Output of a DFT surrogate for materials that may not exist (not calculations)

* titania (TiO2) [I4_1/amd], In at the Ti position (In(Ti)): ML-r2SCAN with HSE06 band edges (remark: further charges may be stable) (+1/0) charge transition level above the VBM 0.44 eV
* Au7Ag14BaF46 [P4_2/m], native Ag interstitial (Ag(i)): ML-HSE06 (remark: further charges may be stable) (+1/0) charge transition level above the VBM 0.90 eV
* Cd4O3S [P-43m], O on Cd's site: ML-r2SCAN with HSE06 band edges (remark: further charges may be stable) (+1/0) charge transition level above the VBM 0.72 eV
* Ca3AsBr3 [Pm-3m], Se on Br's site: ML-HSE06 (remark: further charges may be stable) (+1/0) charge transition level above the VBM 0.13 eV